Approximate values from a learned model for materials that may not exist (not calculations):

DyCr2Si2 (I4/mmm) / ML-r2SCAN / plasma frequency 3.12 eV
Y3Rh9Ga2As (P-3m1) / ML-r2SCAN / plasma frequency 2.71 eV
La4Ga2Si5 (P2/m) / ML-r2SCAN / plasma frequency 2.91 eV
HfRu₂Zn (P4/mmm) / ML-r2SCAN / plasma frequency 5.57 eV
Mn₉Zn₈Cu₁₇Ru₂ (Pm3̄m) / ML-r2SCAN / plasma frequency 4.78 eV
BaNiRh₂ (R3m) / ML-r2SCAN / plasma frequency 3.14 eV
FePt8Zn2 (C2/m) / ML-r2SCAN / plasma frequency 3.09 eV
MgHfTa₂N₄ (P4/mmm) / ML-r2SCAN / plasma frequency 7.77 eV